Machine-learning estimates, not calculations

Task: estimate the ML-estimated HSE result for the Mn_{Al}–Lu_{Al} center in theta-Al₂O₃.
Answer: pair binding energy (Fermi level at the conduction band minimum, positive means attraction) 0.08 eV

Q: What does ML-predicted HSE give for the Si_{Hf}–Sc_{Hf} center in monoclinic HfO₂?
A: The pair binding energy ((Sc_{Hf}–Si_{Hf})¹⁻ formed from Sc_{Hf}¹⁻ + Si_{Hf}⁰, positive means attraction) is 0.25 eV.

Q: What does ML-estimated HSE give for O on C's site next to Pt on C's site in 4H-SiC (space group P63mc)?
A: The pair binding energy ((O_{C}–Pt_{C})¹⁻ formed from O_{C}⁰ + Pt_{C}¹⁻, positive means attraction) is 1.67 eV.

Q: What does estimated HSE give for vanadium at an interstitial site paired with fluorine at an interstitial site in diamond cubic Si (space group Fd-3m)?
A: The pair binding energy ((Fᵢ–vanadiumᵢ)⁰ formed from Fᵢ¹⁻ + vanadiumᵢ¹⁺, positive means attraction) is 1.31 eV.

Q: What does ML-estimated HSE give for the Sr_{Ga}–O_{N} center in hexagonal GaN?
A: The pair binding energy ((O_{N}–Sr_{Ga})⁰ formed from O_{N}¹⁺ + Sr_{Ga}¹⁻, positive means attraction) is 1.26 eV.

Task: estimate the surrogate HSE result for the Si_{Zr}–Mo_{Zr} center in monoclinic ZrO₂.
Answer: pair binding energy (Fermi level at the host's own trapped hole's level, positive means attraction) 0.18 eV

Task: estimate the ML-HSE result for the Liᵢ–Beᵢ center in monoclinic Ga₂O₃.
Answer: pair binding energy ((Beᵢ–Liᵢ)¹⁺ formed from Beᵢ⁰ + Liᵢ¹⁺, positive means attraction) 0.31 eV

Task: estimate the surrogate HSE result for the Liᵢ–Y_{Al} center in w-AlN.
Answer: pair binding energy ((Y_{Al}–Liᵢ)¹⁻ formed from Y_{Al}⁰ + Liᵢ¹⁻, positive means attraction) 0.78 eV

Q: What does ML-HSE give for the Nᵢ–V_{Si} center in alpha-quartz SiO₂ (space group P3₂21)?
A: The pair binding energy ((V_{Si}–Nᵢ)¹⁻ formed from V_{Si}⁰ + Nᵢ¹⁻, positive means attraction) is 4.91 eV.

Q: What does estimated HSE give for the Liᵢ–V_{O} center in ordered Hf₀.₅Zr₀.₅O₂ (space group Pc) (compositionally ordered alloy)?
A: The pair binding energy (Fermi level at the conduction band minimum, positive means attraction) is 0.98 eV.

Task: estimate the surrogate HSE result for the Ni_{In}–Fe_{In} center in bixbyite In₂O₃ (space group Ia-3).
Answer: pair binding energy (neutral defects, positive means attraction) 0.24 eV

Task: estimate the ML-predicted HSE result for the Niᵢ–Zn_{In} center in zinc-blende InP.
Answer: pair binding energy ((Zn_{In}–Niᵢ)¹⁺ formed from Zn_{In}¹⁻ + Niᵢ²⁺, positive means attraction) 0.93 eV

Q: What does ML-estimated HSE give for the Sb_{Zn}–C_{Zn} center in wurtzite ZnO?
A: The pair binding energy ((C_{Zn}–Sb_{Zn})²⁺ formed from C_{Zn}¹⁺ + Sb_{Zn}¹⁺, positive means attraction) is 0.86 eV.

Task: estimate the ML-estimated HSE result for the Y_{Hf}–Na_{Hf} center in zircon-type HfSiO₄.
Answer: pair binding energy ((Na_{Hf}–Y_{Hf})⁴⁻ formed from Na_{Hf}³⁻ + Y_{Hf}¹⁻, positive means attraction) -0.95 eV

Q: What does ML-HSE give for the W_{Ge}–S_{O} center in hexagonal GeO₂?
A: The pair binding energy ((S_{O}–W_{Ge})²⁺ formed from S_{O}⁰ + W_{Ge}²⁺, positive means attraction) is 0.26 eV.

Task: estimate the ML-predicted HSE result for Se on As's site next to interstitial Li in zinc-blende GaAs (space group F-43m).
Answer: pair binding energy (neutral defects, positive means attraction) -0.12 eV